1. P42/mnm TaO2(110) on Fm-3m NaCl(100): ML-r²SCAN+rVV10 (remark: this method failed a lab check) work of interfacial separation 0.50 J/m²
2. Fm-3m VN(100) on Pnma SrGd2O4(001): ML-r²SCAN+rVV10 (remark: this method failed a lab check) work of interfacial separation 1.28 J/m²
3. Pnma NiSi(111) on P-4m2 AlInAs2(100) [zincblende (110)]: ML-r²SCAN+rVV10 (remark: this method failed a lab check) work of interfacial separation 1.79 J/m²
4. Pm-3m YPt3(111) on I4/m Zr5Te4(110): ML-r²SCAN+rVV10 (remark: this method failed a lab check) work of interfacial separation 2.07 J/m²
5. LaRh$_{2}$(100) (Fd$\bar{3}$m)/Ni$_{3}$C(10$\bar{1}$4) (R$\bar{3}$c): ML-r²SCAN+rVV10 (remark: this method failed a lab check) work of interfacial separation 3.84 J/m²
6. TiAl$_{3}$(112) (I4/mmm)/HfS$_{3}$(001) (P2$_{1}$/m): ML-r²SCAN+rVV10 (remark: this method failed a lab check) work of interfacial separation 1.33 J/m²
7. InP(110) (F$\bar{4}$3m)/ScAl$_{3}$(111) (Pm$\bar{3}$m): ML-r²SCAN+rVV10 (remark: this method failed a lab check) work of interfacial separation 1.48 J/m²
8. R-3m KNdS2(10-14) on I4mm Pb2ZrTiO6(100) [perovskite (110)]: ML-r²SCAN+rVV10 (remark: this method failed a lab check) work of interfacial separation 1.13 J/m²
9. BaTiO$_{3}$(110) (P4mm)/TiTc(111) (Pm$\bar{3}$m): ML-r²SCAN+rVV10 (remark: this method failed a lab check) work of interfacial separation 2.15 J/m²
10. ZrRu(110) (Pm$\bar{3}$m)/NbTe$_{2}$(20$\bar{1}$) (C2/m): ML-r²SCAN+rVV10 (remark: this method failed a lab check) work of interfacial separation 1.97 J/m²
11. TaSi$_{2}$(10$\bar{1}$0) (P6$_{4}$22)/SrO(100) (Fm$\bar{3}$m): ML-r²SCAN+rVV10 (remark: this method failed a lab check) work of interfacial separation 1.50 J/m²
12. Fm-3m PbS(100) on I41md NbAs(001), fit 3: ML-r²SCAN+rVV10 (remark: this method failed a lab check) work of interfacial separation 2.72 J/m²
13. ZrAl$_{3}$(001) (I4/mmm)/PrOBr(001) (P4/nmm): ML-r²SCAN+rVV10 (remark: this method failed a lab check) work of interfacial separation 0.39 J/m²
14. R-3c Ga2O3(01-12) on Cmc21 Al4CO4(010): ML-r²SCAN+rVV10 (remark: this method failed a lab check) work of interfacial separation 1.67 J/m²
15. Ni$_{3}$P(110) (I$\bar{4}$)/Ca$_{2}$Ta$_{2}$O$_{7}$(100) (Fd$\bar{3}$m): ML-r²SCAN+rVV10 (remark: this method failed a lab check) work of interfacial separation 1.12 J/m²
16. Ti(10$\bar{1}$0) (P6$_{3}$/mmc)/Pb$_{2}$OClF(010) (Cmme): ML-r²SCAN+rVV10 (remark: this method failed a lab check) work of interfacial separation 1.74 J/m²
17. TiN(100) (Fm$\bar{3}$m)/BaSnO$_{3}$(100) (Pm$\bar{3}$m), coincidence cell 2: ML-r²SCAN+rVV10 (remark: this method failed a lab check) work of interfacial separation 2.44 J/m²
18. Ta$_{2}$C(0001) (P$\bar{3}$m1)/Al$_{2}$O$_{3}$(01$\bar{1}$2) (R$\bar{3}$c): ML-r²SCAN+rVV10 (remark: this method failed a lab check) work of interfacial separation 2.09 J/m²
19. PrH$_{2}$(111) (Fm$\bar{3}$m)/ZnS(110) (F$\bar{4}$3m): ML-r²SCAN+rVV10 (remark: this method failed a lab check) work of interfacial separation 1.19 J/m²
20. SrF$_{2}$(111) (Fm$\bar{3}$m)/KHoS$_{2}$(10$\bar{1}$1) (R$\bar{3}$m), coincidence cell 2: ML-r²SCAN+rVV10 (remark: this method failed a lab check) work of interfacial separation 0.47 J/m²
21. F-43m ZnTe(100) on Fm-3m Be2C(111): ML-r²SCAN+rVV10 (remark: this method failed a lab check) work of interfacial separation 0.49 J/m²
22. TiN(100) (Fm$\bar{3}$m)/CuInO$_{2}$(01$\bar{1}$2) (R$\bar{3}$m), coincidence cell 2: ML-r²SCAN+rVV10 (remark: this method failed a lab check) work of interfacial separation 1.42 J/m²
23. CuAl(001) (C2/m)/LaOF(001) (P4/nmm): ML-r²SCAN+rVV10 (remark: this method failed a lab check) work of interfacial separation 1.15 J/m²
24. BiOBr(001) (P4/nmm)/AlInP$_{2}$(112) (P$\bar{4}$m2) [zincblende (110)]: ML-r²SCAN+rVV10 (remark: this method failed a lab check) work of interfacial separation 0.22 J/m²